{"formula": "SrBi4O8", "sg": "P422", "xc": "ML-r2SCAN", "rigidity modulus [GPa]": 25.6}
{"formula": "Ag2MnSiSe4", "sg": "Pmn21", "case": "(110) slab", "xc": "ML-r2SCAN", "IP [eV]": 5.49}
{"formula": "Mg2Zr3Zn", "sg": "C2/c", "xc": "ML-r2SCAN", "electrical resistivity at 300 K [μΩ·cm]": 80}
{"formula": "Os(0001) on YOF(0001) (rhombohedral oxyfluoride structure)", "xc": "ML-r2SCAN+rVV10 with HSE06 band edges", "Schottky barrier to the conduction band [eV]": 3.43}
{"formula": "monolayer Sb2Te3 on Ta2Se", "xc": "ML-r2SCAN+rVV10 with HSE06 band edges", "remark": "this method failed a lab check", "Schottky barrier to the conduction band [eV]": -0.25}
{"formula": "SrCaGa4O8", "sg": "Imm2", "case": "neutral point defect V(Ca), Ca-rich regime", "xc": "ML-r2SCAN", "defect formation energy [eV]": 10.74}
{"formula": "SiSbSe glass (atomic ratio Si:Sb:Se = 21:6:73)", "xc": "ML-r2SCAN with HSE06's shift", "remark": "a learned potential made the glass; this method failed a lab check", "estimated Tauc gap energy ET [eV]": 1.83}
{"formula": "bilayer MnSb2Te4", "xc": "ML-r2SCAN+rVV10", "remark": "this method failed a lab check", "work of adhesion (Wad) [J m⁻²]": 0.314}
{"formula": "Cr2TiTe4", "sg": "C2/m", "case": "(010) surface", "xc": "ML-r2SCAN", "E_ads(F) from r2SCAN [eV]": -1.45}
{"formula": "Ti12InGa3", "sg": "Pmmm", "xc": "ML-r2SCAN", "ωp [eV]": 2.43}
{"formula": "C2Hf3In", "sg": "P4/mmm", "xc": "ML-r2SCAN", "ωp [eV]": 3.56}
{"formula": "Rb3W2F9", "sg": "F-43m", "xc": "ML-r2SCAN+U+rVV10", "effective mass of a hole (m*h) [m_0]": 20.8}
{"formula": "Si–La–O–N glass (22.2 at.% Si, 16.1 at.% La, 48.1 at.% O and 13.6 at.% N)", "xc": "ML-r2SCAN", "remark": "a learned potential made the glass", "estimated bandgap energy with band tails included [eV]": 3.46}
{"formula": "CsNdS2", "sg": "R-3m", "case": "(0001) slab", "xc": "ML-r2SCAN", "remark": "4f levels left out", "IP [eV]": 2.05}
{"formula": "C14H18Br2N6O6", "sg": "P-1", "xc": "ML-r2SCAN+rVV10", "electron effective mass [m_0]": 6.8}
{"formula": "TlGaO3", "sg": "C2/m", "case": "O vacancy diffusion, ion charge: -2, path: the easiest", "xc": "ML-HSE06 on a learned potential's paths", "Em [eV]": 0.72}